1. AlGaN₂(10-10) covered by Ca₅Sb₃: ML-r2SCAN interfacial energy γ 0.89 J m-2
2. In₂AsP(110) covered by MgIn: ML-r2SCAN interfacial energy γ 0.20 J m-2
3. silicon(001) covered by TaRu: ML-r2SCAN interfacial energy γ 0.04 J m-2
4. gallium nitride (000-1) covered by PdZn: ML-r2SCAN interfacial energy γ 1.68 J m-2
5. β-Ga₂O₃(100) covered by Zr₂Ni: ML-r2SCAN interfacial energy γ -4.03 J m-2
6. zinc telluride (001) covered by RuSb: ML-r2SCAN interfacial energy γ 0.83 J m-2
7. zinc telluride (110) covered by ZrRuSi: ML-r2SCAN interfacial energy γ 0.94 J m-2
8. aluminum nitride (10-10) covered by LaRh₂: ML-r2SCAN interfacial energy γ 1.70 J m-2
9. YC2 on Ge(111): ML-r2SCAN interfacial energy γ -0.14 J m-2
10. Ti3Rh5 on InGaAs2(110): ML-r2SCAN interfacial energy γ 0.74 J m-2
11. CdZnTe₂(110) covered by ScRe₂: ML-r2SCAN interfacial energy γ 0.60 J m-2
12. aluminum nitride (10-10) covered by HfW₂: ML-r2SCAN interfacial energy γ 2.38 J m-2
13. Ga₂AsSb(001) covered by titanium monoselenide: ML-r2SCAN interfacial energy γ 0.72 J m-2
14. germanium(001) covered by Pt₂Sn₃: ML-r2SCAN interfacial energy γ 0.68 J m-2
15. AlGaAs₂(110) covered by NbIr: ML-r2SCAN interfacial energy γ 0.95 J m-2
16. gallium arsenide (110) covered by zirconium carbide: ML-r2SCAN interfacial energy γ 0.34 J m-2
17. InAlAs₂(110) covered by zirconium carbide: ML-r2SCAN interfacial energy γ 0.55 J m-2
18. AlGaAs₂(001) covered by dirhodium phosphide: ML-r2SCAN interfacial energy γ 0.99 J m-2
19. boron phosphide (001) covered by TaNi₂Ga: ML-r2SCAN interfacial energy γ 1.21 J m-2
20. SiGe(110) covered by zirconium monoarsenide: ML-r2SCAN interfacial energy γ 1.00 J m-2
21. CdZnTe₂(110) covered by RhIn: ML-r2SCAN interfacial energy γ 0.79 J m-2
22. beryllium telluride (110) covered by HfRu: ML-r2SCAN interfacial energy γ 1.06 J m-2
23. cadmium sulfide (10-10) covered by Cr₃Ge: ML-r2SCAN interfacial energy γ 1.48 J m-2
24. boron phosphide (001) covered by NbCrN: ML-r2SCAN interfacial energy γ 0.55 J m-2
25. zinc oxide (10-10) covered by strontium: ML-r2SCAN interfacial energy γ -4.59 J m-2
26. MgAu on InGaP2(110): ML-r2SCAN interfacial energy γ 0.57 J m-2
27. zinc oxide (000-1) covered by ScCo₂: ML-r2SCAN interfacial energy γ -3.60 J m-2
28. cadmium selenide (10-10) covered by zirconium carbide: ML-r2SCAN interfacial energy γ 0.16 J m-2
29. β-Ga₂O₃(001) covered by sodium: ML-r2SCAN interfacial energy γ -1.82 J m-2
30. germanium(111) covered by Pd₂Ga: ML-r2SCAN interfacial energy γ 0.51 J m-2
31. c-BN(001) covered by dinickel silicide: ML-r2SCAN interfacial energy γ 4.25 J m-2
32. aluminum nitride (000-1) covered by Ca₃Au: ML-r2SCAN interfacial energy γ 1.35 J m-2